Predictions of a model fitted to DFT for possibly hypothetical materials (not first-principles results)

Pa3AcO8 (R-3m) by ML-r²SCAN -> shear modulus G 79 GPa
RhCoAs (Pbca) by ML-r²SCAN -> shear modulus G 67 GPa